Compound & Space group & System & Theory & Remark & Result \\
\hline
Fm-3m PbTe(100)/P-3m1 TiS2(0001) heterostructure & - & - & ML-r2SCAN+rVV10 with HSE06 band edges & - & valence offset (film less substrate) 0.4 eV \\
MgB2C2 & Cmce & vanadium at the Mg position & ML-r2SCAN with HSE06 band edges & further charges may be stable & transition level above valence band (0/-1) 1.8 eV \\